Estimated by a model fitted to DFT

- Rh(111)/N-terminated Ta2N(−12−11) interface: ML-predicted r²SCAN+rVV10 (remark: this method has passed no lab check, and failed one on pairs that react) work of separation 4.5 J/m²
- I4/mmm TaNi2(001) on Pm-3m Sc3InN(110): ML-predicted r²SCAN+rVV10 work of separation 2.9 J/m²